Machine-learning estimates, not calculations

Crystal; Space group; System; Method; Remark; Result
monoclinic HfO2; -; N_i-Mn_i pair; surrogate HSE06; shallow levels aren't counted; (0/+) charge transition level above the VBM 2.93 eV
4H-SiC; -; Mn_i-Al_Si pair; surrogate HSE06; shallow levels aren't counted; acceptor ionization energy (-/0) 2.63 eV
tetragonal ZrO2; P4_2/nmc, No. 137; lutetium hopping between interstitial positions, q=+3; ML-r2SCAN; -; migration barrier 2.3 eV
α-GaN; -; N_i-Ca_Ga pair; surrogate HSE06; -; pair binding energy (positive if bound) for (Ca_Ga-N_i)^{•} from Ca_Ga^{×} + N_i^{•} 1.38 eV
diamond cubic Si; Fd-3m; Li on Si's site next to interstitial Cl; ML-predicted HSE06; -; pair binding energy (positive if bound) for Fermi energy at mid-gap 1.87 eV